Learned estimates of DFT results for materials that may not exist

monoclinic yttrium rhodium iridium boride (Y2Rh3Ir3B4) (P2/m, monoclinic) by ML-DFT (r2SCAN) => formation energy with spin-orbit coupling -0.75 eV/atom
rhombohedral V3FePdRuI3Br10 (R-3, rhombohedral) by ML-r2SCAN+U+rVV10 => formation energy with spin-orbit coupling -0.72 eV/atom